Properties predicted by machine learning for materials that may not exist (not calculations)

When rhombohedral YHf2Co9 (R-3m, rhombohedral) is calculated with ML-DFT-r2SCAN, the bare plasma frequency ωpl is 2.84 eV.
We ran ML-DFT-r2SCAN on orthorhombic Ba3Ga4Sn4 (Immm, orthorhombic) and found that its bare plasma frequency ωpl is 3.33 eV.
We ran ML-r²SCAN, from the Fermi surface on monoclinic WRe2Ir3 (P2/c, monoclinic) and found that its average plasma frequency ωp is 5.47 eV.
We ran ML-DFT-r2SCAN on trigonal Ga3Bi4Ru3Pt5Rh5 (P3m1, trigonal) and found that its bare plasma frequency ωpl is 2.80 eV.
When rhombohedral AuGe5Te4 (R-3m, rhombohedral) is calculated with ML-DFT-r2SCAN, the bare plasma frequency ωpl is 5.22 eV.
When orthorhombic La2IrSn4 (Amm2, orthorhombic) is calculated with ML-DFT-r2SCAN, the bare plasma frequency ωpl is 3.34 eV.
When hexagonal Y3CuGa3Ge2 (P-62m, hexagonal) is calculated with ML-DFT-r2SCAN, the bare plasma frequency ωpl is 3.61 eV.
When tetragonal Al2Hf3N5 (I4/mmm, tetragonal) is calculated with ML-DFT-r2SCAN, the bare plasma frequency ωpl is 5.61 eV.